Learned estimates of DFT results for materials that may not exist.

[ML-r²SCAN] TeIrZn₅ in Im3̄: plasma frequency = 3.80 eV
[ML-r²SCAN] ScZr₂NbZn₈ in R3m: plasma frequency = 2.87 eV
[ML-r²SCAN] Fe₄CoRh₃ in P4/mmm: plasma frequency = 5.33 eV
[ML-r²SCAN] Y₂GaBi₃ in P4̄m2: plasma frequency = 4.33 eV
[ML-r²SCAN] Ca₂Er₃S₆ in C2/m: plasma frequency = 3.02 eV
[ML-r²SCAN] YTh₄Al₃Pb₄ in P3̄m1: plasma frequency = 2.07 eV
[ML-r²SCAN] Ba2HfSn5Pd2 in I-4: plasma frequency = 2.39 eV
[ML-r²SCAN] La6Zr2Al17CuNi2 in P3: plasma frequency = 2.19 eV